Rough figures, taken from calculations and perturbed at random.

With the approximate DFT-r2SCAN functional, the (0/-) thermodynamic transition level above the valence band edge for the vacancy–Cl complex (v_Cu–Cl_O) in red copper oxide (Pn-3m, cubic) works out to about 0.4 eV.
[approximate DFT-r2SCAN] The solute-vacancy binding energy (positive = attractive) for Al-vacancy-assisted migration of Al-site Re in fcc aluminium (remark: The lowest form has the vacancy as far from the guest as the definition allows, so they may repel, and be kept together only by the definition) is about 0.1 eV.
Approximate r2SCAN (VASP, unrelaxed, k points: 2, spin: False) | P for Si in the film (site 2, with 4 Co and 2 Si as neighbours) at a contact of amorphous Co0.50Si0.50 on Si, sample 1 | electron barrier height shift | about -0.07 eV
Approximate DFT-r2SCAN lowest energy found relative to the nearest-neighbour configuration for defects 4.52 Å apart in charge state -4 for the Mg–C complex (Mg_Zr–C_O) in monoclinic zirconium(IV) oxide: -0.58 eV.
The EF − Ev at the interface that approximate r2SCAN+rVV10 with HSE06 band edges assigns to a film of orthorhombic NiGe(101) on tetragonal MnO2(110) (remark: this method failed a lab check: a barrier's change between two metals on one substrate) is 1.64 eV.
The approximate DFT-r2SCAN prediction for the E(impurity in Ge) − E(impurity in Si) of Zn in place of Ge or Si at the interface of Ge on Si(001) (1.69×10¹⁴ per cm²) is -0.76 eV.
